Calculated results with some random noise added

1. theta-Al2O3, defect pair of a Hf-for-Al substitution and a Hf-for-Al substitution (Hf_Al–Hf_Al): approximate hybrid DFT (HSE06) binding energy (positive if they attract) (Hf_Al(0) + Hf_Al(0) → Hf_Al–Hf_Al(0)) 1.12 eV
2. zinc-blende GaAs (space group F-43m, no. 216), defect pair of a Se-for-As substitution and the As vacancy (Se_As–V_As): approximate hybrid DFT (HSE06) (remark: the host may rearrange around Se_As–v_As(0); Se_As–v_As(-2) can rearrange into a lower defect; Se_As–v_As can rearrange into a lower defect) transition level above valence band (0/-2) 1.08 eV
3. alpha-quartz SiO2, defect pair of a P-for-Si substitution and the O vacancy (P_Si–V_O): approximate hybrid DFT (HSE06) binding energy (positive if they attract) (P_Si(-1) + v_O(0) → P_Si–v_O(-1)) 1.4 eV
4. monoclinic HfO2 (space group P21/c), F on O's site next to Sc on Hf's site: approximate hybrid DFT (HSE06) transition level above valence band (+1/0) 0.67 eV
5. wurtzite GaN (space group P63mc), Ge on Ga's site next to interstitial N: approximate hybrid DFT (HSE06) transition level above valence band (+2/+1) 1.36 eV
6. β-Ga2O3, defect pair of a F-for-O substitution and a Zn-for-Ga substitution (F_O–Zn_Ga): approximate hybrid DFT (HSE06) binding energy (positive if they attract) (between neutral defects) 3.99 eV
7. 4H-SiC (space group P6_3mc, no. 186), defect pair of a P-for-C substitution and the C self-interstitial (P_C–C_i): approximate hybrid DFT (HSE06) (remark: P_C–C_i(0) is lower with its parts further apart) binding energy (positive if they attract) (between neutral defects) 1.68 eV
8. h-BN (space group P63/mmc), N on B's site next to interstitial H: approximate hybrid DFT (HSE06) (remark: at or just beyond a band edge in HSE06) transition level above valence band (+2/+1) -0.51 eV